Machine-learning estimates, not calculations

Q: What does ML-r²SCAN+rVV10 give for the Al(110) (Fm-3m)/Pd4Se(100) (P-42_1c) interface?
A: The work of separation (WoS) is 4.47 J/m².

Task: estimate the ML-r²SCAN+rVV10 result for the Nb2GaC(0001) (P6_3/mmc)/BaHCl(001) (P4/nmm) interface (remark: this method failed a lab check: work of separation).
Answer: work of separation (WoS) 0.91 J/m²

Q: What does ML-r²SCAN+rVV10 give for the ThN(100) (Fm-3m)/Lu(0001) (P6_3/mmc) interface?
A: The work of separation (WoS) is 2.19 J/m².

Task: estimate the ML-r²SCAN+rVV10 result for the Ni3P(101) (I-4)/Hf(0001) (P6_3/mmc) interface.
Answer: work of separation (WoS) 4.7 J/m²

Q: What does ML-r²SCAN+rVV10 give for the SrPd2(111) (Fd-3m)/ZrMo2(111) (Fd-3m) interface?
A: The work of separation (WoS) is 3.75 J/m².

Q: What does ML-r²SCAN+rVV10 give for the W2B(101) (I4/mcm)/TiO2(101) (I4_1/amd) interface (remark: this method failed a lab check: work of separation)?
A: The work of separation (WoS) is 2.28 J/m².

Task: estimate the ML-r²SCAN+rVV10 result for the Y2GeO5(10-1) (C2/c)/BaSe(100) (Fm-3m) interface.
Answer: work of separation (WoS) 1.06 J/m²

Q: What does ML-r²SCAN+rVV10 give for P4/mmm Ba2Nb5O9(001) on Fd-3m MgAl2O4(100) (remark: this method failed a lab check: work of separation)?
A: The work of separation (WoS) is 1.81 J/m².

Q: What does ML-r²SCAN+rVV10 give for Pnma Sr3SiO(100) on R-3c GaF3(10-14)?
A: The work of separation (WoS) is 1.75 J/m².

Task: estimate the ML-r²SCAN+rVV10 result for the SrTiO3(110) (Pm-3m)/Sr2B2O5(100) (P2_1/c) interface.
Answer: work of separation (WoS) 0.92 J/m²

Task: estimate the ML-r²SCAN+rVV10 result for the Co2FeAl(110) (Fm-3m)/CrB4(101) (Pnnm) interface.
Answer: work of separation (WoS) 4.03 J/m²

Q: What does ML-r²SCAN+rVV10 give for the Fe(100) (Im-3m)/MoO2(10-1) (P2_1/c) interface?
A: The work of separation (WoS) is 2.54 J/m².